{"formula": "Zr3Fe2Ga", "sg": "Cmmm", "xc": "ML-r2SCAN", "formation energy from the elements [eV per atom]": -0.21}
{"formula": "YPt2CuAl", "sg": "I-4m2", "xc": "ML-r2SCAN", "formation energy from the elements [eV per atom]": -0.96}
{"formula": "Zn4Cu5Au6", "sg": "C2/m", "xc": "ML-r2SCAN", "formation energy from the elements [eV per atom]": -0.13}
{"formula": "Y6Hf10SnSe6S20", "sg": "C2/m", "xc": "ML-r2SCAN", "formation energy from the elements [eV per atom]": -1.85}
{"formula": "LaMnF6", "sg": "P4/nmm", "xc": "ML-r²SCAN+U+rVV10", "formation energy from the elements [eV per atom]": -3.57}
{"formula": "Nd3Se2I5", "sg": "Pnma", "xc": "ML-r²SCAN+rVV10", "formation energy from the elements [eV per atom]": -1.84}
{"formula": "Ba2Rh3Bi4", "sg": "Fmmm", "xc": "ML-r²SCAN+rVV10", "formation energy from the elements [eV per atom]": -0.51}
{"formula": "Sc4Ru3Te", "sg": "P4/mmm", "xc": "ML-r2SCAN", "formation energy from the elements [eV per atom]": -0.68}